Surrogate-model predictions

According to ML-estimated HSE06, Ga at a Si site paired with a Cr interstitial in 4H-SiC has a binding energy for E_F pinned at mid-gap of 0.84 eV.
At the surrogate HSE06 level, the Zn_Zr-V_Zr complex in monoclinic ZrO2 shows a complex binding energy, Zn_Zr(-1) + v_Zr(0) → Zn_Zr–v_Zr(-1) of 1.06 eV.